# Surrogate-model predictions for real and hypothetical materials

Cd(0001) coating on X1 oxyorthosilicate-structured La2SiO5(100) by ML-r2SCAN+rVV10 (remark: this method failed a lab check) => work of separation 0.7 J/m²
Mo3Ir/a-Al2O3 by ML-r2SCAN (remark: a learned potential made the glass; this method failed a lab check) => effective work function 4.2 eV
Au2Co3In3Sr6 in C2/m, #12 by ML-r2SCAN => phonon-limited resistivity at 300 K 92 μΩ cm
FeMgMo3O14V in P2_1, #4 by ML-HSE06, on the structure from r2SCAN+U => electronic permittivity 3.5
Bi2Mg8Te5 in R-3m, #166 by ML-r2SCAN+rVV10 => formation energy -0.7 eV per atom
YSb on InAlAs2(001) by ML-r2SCAN => interface energy 0.1 J/m²
crystalline Mo3Zr/a-ZrO2, interfacial oxygen 7 nm⁻² by ML-r2SCAN (remark: a learned potential made the glass; this method failed a lab check) => effective work function 4.0 eV
Na(110) coating on ZrO2(−111) (baddeleyite type) by ML-r2SCAN+rVV10 (remark: this method failed a lab check) => work of separation 0.7 J/m²
amorphous Sn72Zr28 oxynitride with 47% N by ML-r2SCAN+rVV10 (remark: a learned potential made the glass) => formation energy -1.5 eV/atom
crystalline W3ZrN4/a-HfSiO4, interfacial oxygen 2 nm⁻² by ML-r2SCAN (remark: a learned potential made the glass) => unrelaxed work of separation 1.3 J/m²
calcium in R-3m, #166, dilute Mg dopant by ML-r2SCAN+rVV10 => heat of solution from its element 0.2 eV
Ag2BrCl2Cs in Cmcm, #63 by ML-r2SCAN+rVV10 => hole mass 1.6 m_e